{"compound": "LiLaS2", "space_group": "P21/c", "system": "(001) surface", "method": "ML-r2SCAN+rVV10", "ionization energy [eV]": 5.6}
{"compound": "K3GaSb2", "space_group": "Ibam", "system": "(110) surface", "method": "ML-r2SCAN+rVV10", "ionization energy [eV]": 2.5}
{"compound": "majindeite (Mg2Mo3O8)", "system": "(10-10) facet", "method": "ML-r2SCAN+U+rVV10", "ionization energy [eV]": 5.3}
{"compound": "monoclinic KNbO2F2(010)", "space_group": "No. 7", "method": "ML-PBEsol", "ionization energy [eV]": 5.4}
{"compound": "monoclinic TlAgMgZnSe4(010)", "space_group": "No. 7", "method": "ML-r2SCAN", "ionization energy [eV]": 5.9}
{"compound": "tetragonal LiGeF6(102)", "space_group": "No. 132", "method": "ML-r2SCAN+U+rVV10", "ionization energy [eV]": 9.8}
{"compound": "triclinic LaLuAlZnCu2As4(001)", "space_group": "No. 2", "method": "ML-r2SCAN", "ionization energy [eV]": 4.6}
{"compound": "CeHf2N4", "space_group": "Cmcm", "system": "(131) surface", "method": "ML-r2SCAN", "ionization energy [eV]": 3.8}
{"compound": "NaCaYH6", "space_group": "P-6", "system": "(10-10) surface", "method": "ML-r2SCAN", "ionization energy [eV]": 4.9}
{"compound": "orthorhombic cesium indium fluoride CsIn2F7(110)", "space_group": "No. 65", "method": "ML-r2SCAN+rVV10", "ionization energy [eV]": 8.4}
{"compound": "orthorhombic potassium sodium gallium phosphide K2NaGaP2(010)", "space_group": "No. 72", "method": "ML-r2SCAN", "ionization energy [eV]": 2.0}
{"compound": "Fe2GeO5", "space_group": "Cmcm", "system": "(011) surface", "method": "ML-r2SCAN+U", "ionization energy [eV]": 6.6}
{"compound": "orthorhombic aluminum vanadium oxide AlVO4(101)", "space_group": "No. 20", "method": "ML-r2SCAN+rVV10", "ionization energy [eV]": 7.9}
{"compound": "Sr3Cd2P2Se2", "space_group": "R-3m", "system": "(0001) surface", "method": "ML-r2SCAN", "ionization energy [eV]": 4.7}
{"compound": "tetragonal copper palladium oxide Cu2PdO3(116)", "space_group": "No. 131", "method": "ML-r2SCAN", "ionization energy [eV]": 5.5}
{"compound": "rhombohedral TlIO3(11-20)", "space_group": "No. 160", "method": "ML-r2SCAN", "ionization energy [eV]": 6.2}
{"compound": "Fr35ZrCu7Se7O16", "space_group": "P4/mmm", "system": "(104) surface", "method": "ML-r2SCAN+rVV10", "ionization energy [eV]": 1.7}
{"compound": "hexagonal magnesium telluride MgTe(10-10)", "space_group": "No. 186", "method": "ML-r2SCAN+rVV10", "ionization energy [eV]": 6.1}
{"compound": "trigonal barium niobium oxide Ba2Nb2O7(10-10)", "space_group": "No. 162", "method": "ML-r2SCAN", "ionization energy [eV]": 5.9}
{"compound": "cubic scandium strontium selenide Sc2SrSe4(111)", "space_group": "No. 227", "method": "ML-r2SCAN+rVV10", "ionization energy [eV]": 4.3}
{"compound": "orthorhombic yttrium gallium sulfide Y3GaS6(110)", "space_group": "No. 36", "method": "ML-r2SCAN+rVV10", "ionization energy [eV]": 5.7}
{"compound": "tetragonal ordered SrSe0.2S0.8(310)", "space_group": "No. 87", "method": "ML-r2SCAN", "ionization energy [eV]": 4.7}
{"compound": "orthorhombic Li2Na2GeTe4(031)", "space_group": "No. 72", "method": "ML-r2SCAN+rVV10", "ionization energy [eV]": 4.8}
{"compound": "IrGeSe3", "space_group": "R-3", "system": "(0001) surface", "method": "ML-r2SCAN+rVV10", "ionization energy [eV]": 5.4}